# ML estimates for known or invented materials (not simulated directly)

When CaHf2V2Si2P5 (Cmcm) is calculated with ML-r2SCAN, the electron-phonon resistivity at 300 K is 42.5 uOhm cm.
We ran ML-r2SCAN on MgGe5P (P4/mmm) and found that its electron-phonon resistivity at 300 K is 32.1 uOhm cm.
When Sc3Se4 (Cmmm) is calculated with ML-PBEsol, the electron-phonon resistivity at 300 K is 24.2 uOhm cm.
We ran ML-r2SCAN on Rb4Tm2H7Ir2 (R-3) and found that its electron-phonon resistivity at 300 K is 57 uOhm cm.
We ran ML-r2SCAN on K2Pt2Al (C2221) and found that its electron-phonon resistivity at 300 K is 28.3 uOhm cm.
We ran ML-r2SCAN on Zr3Sc3Tc6N7 (Imm2) and found that its electron-phonon resistivity at 300 K is 34.9 uOhm cm.
When Y5Ag4Te (C2/m) is calculated with ML-PBEsol + SOC, the electron-phonon resistivity at 300 K is 82 uOhm cm.
When lanthanum monogermanide (Cmcm) is calculated with ML-r2SCAN, the electron-phonon resistivity at 300 K is 61 uOhm cm.
When HfMg3Co4Pt8 (C2/m) is calculated with ML-r2SCAN, the electron-phonon resistivity at 300 K is 16.3 uOhm cm.
When MoPd3Cu2 (P4/mmm) is calculated with ML-PBEsol, the electron-phonon resistivity at 300 K is 7.6 uOhm cm.
When HfMgAl2Au12 (I4mm) is calculated with ML-r2SCAN, the electron-phonon resistivity at 300 K is 19.8 uOhm cm.
We ran ML-PBEsol + SOC on HoMo (Amm2) and found that its electron-phonon resistivity at 300 K is 63 uOhm cm.
When Ta7NbSnN7 (P21/c) is calculated with ML-r2SCAN, the electron-phonon resistivity at 300 K is 52 uOhm cm.
We ran ML-r2SCAN on Y3HfMgSc3N2 (P4/mbm) and found that its electron-phonon resistivity at 300 K is 95 uOhm cm.
When LaNb2B6 (Immm) is calculated with ML-r2SCAN, the electron-phonon resistivity at 300 K is 17.9 uOhm cm.
When Pt12In3Ge (R3m) is calculated with ML-r2SCAN, the electron-phonon resistivity at 300 K is 49 uOhm cm.